Surrogate-model predictions

The W_Hf-Ni_i pair in monoclinic HfO2 was studied in ML-HSE06 (remark: shallow levels aren't counted), where its transition level above valence band (0/-1) equals 4.65 eV.